Sr2CaAsN (space group Imma), (001) surface by ML-r2SCAN → valence band maximum below the vacuum level 1.96 eV
Lu2Ru2O7 (space group Fd-3m), (110) surface by ML-r²SCAN+U+rVV10 → valence band maximum below the vacuum level 4.64 eV
Si2S3Cl2 (space group C2/m), (100) surface by ML-r²SCAN+D4 → valence band maximum below the vacuum level 6.88 eV
Nd2O2(SeO4) (space group C2/c), (310) surface by ML-r²SCAN+rVV10 (remark: 4f levels left out) → valence band maximum below the vacuum level 6.79 eV
rubidium iron selenide Rb3Fe2Se4 (space group Pnma), (001) surface by ML-r²SCAN+rVV10 → valence band maximum below the vacuum level 3.23 eV
Ba3NiNb2O9 (space group P-3m1), (10-12) surface by ML-r2SCAN → valence band maximum below the vacuum level 5.43 eV
AgHg2AlTe4 (space group I-42m), (001) surface by ML-r²SCAN+rVV10 → valence band maximum below the vacuum level 5.29 eV
silver mercury gallium selenide AgHg2GaSe4 (space group I-42m), (001) surface by ML-r2SCAN → valence band maximum below the vacuum level 5.52 eV